manganese monosilicide on indium phosphide (001) by ML-r2SCAN -> interface energy per unit area 1.9 J m⁻²
Cu3Se2 on 3C-SiC(001) by ML-r2SCAN -> interface energy per unit area 1.1 J m⁻²
HfNi2Ga on ZnS(110) by ML-r2SCAN -> interface energy per unit area 0.3 J m⁻²
ScCo on N-terminated diamond(001) by ML-r2SCAN -> interface energy per unit area 1.4 J m⁻²
Ti2AlN on cadmium selenide (0001) by ML-r2SCAN -> interface energy per unit area -1.2 J m⁻²
ZrCu5 on AlGaN2(000-1) by ML-r2SCAN -> interface energy per unit area 0.7 J m⁻²
FeNi on cadmium sulfide (0001) by ML-r2SCAN -> interface energy per unit area 1.6 J m⁻²
Ni2In3 on AlSb(001) by ML-r2SCAN -> interface energy per unit area 0.8 J m⁻²
ErGa2 on InAlAs2(001) by ML-r2SCAN -> interface energy per unit area 0.0 J m⁻²
nickel monosilicide on β-Ga2O3(001) by ML-r2SCAN -> interface energy per unit area 0.9 J m⁻²
HfRh on indium arsenide (110) by ML-r2SCAN -> interface energy per unit area 0.3 J m⁻²
IrSn2 on boron phosphide (001) by ML-r2SCAN -> interface energy per unit area 1.2 J m⁻²
ScPd on zinc telluride (110) by ML-r2SCAN -> interface energy per unit area 0.0 J m⁻²
Lu5Si3 on silicon(111), with Li segregated at the interface by ML-r2SCAN -> interface energy per unit area 0.6 J m⁻²
Co2Si on Si(001), with segregated Ag by ML-r2SCAN -> interface energy per unit area 0.8 J m⁻²
Ag3Sn on SiGe(110) by ML-r2SCAN -> interface energy per unit area 0.8 J m⁻²
AuCu3 on CdS(0001) by ML-r2SCAN -> interface energy per unit area 0.8 J m⁻²
Nb3Sn on InGaAs2(001) by ML-r2SCAN -> interface energy per unit area 0.4 J m⁻²
strontium monogermanide on InGaAs2(001) by ML-r2SCAN -> interface energy per unit area -0.5 J m⁻²
palladium ditelluride on zinc oxide (000-1) by ML-r2SCAN -> interface energy per unit area 1.1 J m⁻²
TiCu2Al on gallium phosphide (110) by ML-r2SCAN -> interface energy per unit area 0.9 J m⁻²
PdBi2 on ZnTe(001) by ML-r2SCAN -> interface energy per unit area 0.6 J m⁻²
dizirconium silicide on indium arsenide (110) by ML-r2SCAN -> interface energy per unit area 0.2 J m⁻²
Hf2Cu on InGaAs2(001) by ML-r2SCAN -> interface energy per unit area -0.2 J m⁻²